Compound	Method	Remark	ΔE_c (Sr₀.₅Pb₀.₅SnO₃ relative to NaSbO₃) [eV]
NaSbO₃–Sr₀.₅Pb₀.₅SnO₃ heterointerface, coherently strained to (001)-oriented SrTiO₃	an ML model of a dielectric-dependent hybrid with spin–orbit coupling	this method failed a lab check	1.56